Machine-learning estimates, not calculations

- w-AlN, nearest-neighbour pair of Cl on the N sublattice and Mg at a site normally held by Al: estimated HSE06 binding energy (positive if they attract) (Cl_N(+2) + Mg_Al(-1) → Cl_N–Mg_Al(+1)) 1.54 eV
- rhombohedral LaAlO3, substitutional P on the Al site adjacent to Mg substituting for La: ML-HSE06 binding energy of the +3 complex 0.14 eV
- β-Ga2O3, one Mo atom in place of a host Ga atom as a nearest neighbour of the Na-on-Ga substitution: estimated HSE06 charge-conserving binding energy for Mo_Ga(+2) + Na_Ga(-1) → Mo_Ga–Na_Ga(+1) 2.25 eV
- zinc-blende GaAs, C occupying one Ga site next to substitutional Mg on the Ga site: ML-predicted HSE06 defect-pair binding energy for C_Ga(+1) + Mg_Ga(-1) → C_Ga–Mg_Ga(0) 0.52 eV
- alpha-GaN, Mn_Ga substitutional defect in the first coordination shell of one Cu atom in place of a host Ga atom: ML-predicted HSE06 binding energy (positive if they attract) (Fermi level at mid-gap) 0.53 eV
- A-type La2O3, I at an O site paired with an O_i interstitial: ML-HSE06 binding energy with pair and constituents neutral 2.65 eV
- zinc-blende ZnS, W_Zn substitutional defect with C substituting for S as its nearest neighbour: ML-predicted HSE06 defect-pair binding energy for C_S(-1) + W_Zn(+1) → C_S–W_Zn(0) 2.64 eV
- wurtzite ZnO, first-neighbour pair formed by interstitial C and a single Co interstitial: ML-HSE06 stabilization energy of the pair in C_i(+1) + Co_i(+1) → C_i–Co_i(+2) 0.05 eV
- m-ZrO2, single Hf atom replacing Zr and I at a site normally held by O side by side: surrogate HSE06 binding energy (Fermi level at the conduction band's bottom) 0.22 eV
- C in Fd-3m, nearest-neighbor pair of P in place of one C atom and a Bi_C substitution: estimated HSE06 E_B (neutral) 1.44 eV
- monoclinic HfO2, scandium substituting for hafnium beside a Mo_Hf substitution: surrogate HSE06 complex binding energy for total charge 0 0.29 eV
- crystalline InGaZnO4, with Ga and Zn ordered in rows, substitutional Fe on the In site and Sn on the In sublattice on neighbouring sites: ML-HSE06 binding energy of the pair in charge state 0 0.35 eV